Properties predicted by machine learning for possibly hypothetical materials (not calculations).

ML-r2SCAN+rVV10 run on C12H18Cu4I4N4 [P-1] finished: electron effective mass = 5.4 m0
ML-DFT (r2SCAN) run on (111)-oriented Sc2BeCeN4 surface [Cmcm] finished: E_vac − E_VBM = 3.82 eV
ML-r2SCAN+rVV10 run on melt-quenched amorphous As45Sb7Zr7Se41 (remark: a learned potential made the glass) finished: Young modulus = 21.4 GPa
ML-r2SCAN+rVV10 with HSE06 band edges run on PbSe (110) [Fm-3m]/YCuO2 (11-22) [P6_3/mmc] junction finished: VBM of PbSe relative to YCuO2 = 1.09 eV
ML-DFT (r2SCAN) run on ZrSi on InAs(110) finished: γ_int = 0.57 J/m2
ML-DFT (r2SCAN) run on Al5Y4Sr [P4/mmm] finished: ωp = 3.35 eV
ML-r2SCAN+rVV10 run on BaIrSb [P213] finished: estimated band-gap energy = 0.00 eV
ML-hybrid DFT (HSE06) run on (101)-oriented ThS2Cl2 surface [C2/m], from the bulk band edges finished: E_vac − E_VBM = 6.64 eV
ML-DFT (r2SCAN) run on Ta2Mg3C5 [R-3m], neutral missing tantalum atom, Ta-rich conditions finished: energy of formation = 5.67 eV
an ML model of the study of a defect (r2SCAN, against HSE06's band edges) run on ZnTiN2 [Pna21], Nb on Ti's site (remark: further charges may be stable) finished: mid-gap defect formation energy in the most favourable chemical-potential limit = 0.34 eV
ML-DFT (r2SCAN) run on ZnZrGe [I4/mmm] finished: estimated band-gap energy = 0.00 eV
ML-r2SCAN with HSE06's shift run on melt-quenched amorphous Ge32Te34S34 (remark: a learned potential made the glass; this method failed a lab check) finished: estimated Tauc bandgap Eg = 0.85 eV
ML-r2SCAN+rVV10 run on Sn3Bi4P4PbCl4 [Cmcm] finished: ωp = 1.34 eV
ML-DFT (r2SCAN) run on largely disordered LaW/a-HfO2 gate stack, with 7 O/nm² at the interface (remark: a learned potential made the glass; this method failed a lab check) finished: Φm,eff = 3.26 eV
ML-DFT (r2SCAN) run on SrGeO2S [P-1] finished: estimated band-gap energy = 3.38 eV
ML-r2SCAN+rVV10 run on La6Ir2SeS3 [P-3] finished: K0 = 73 GPa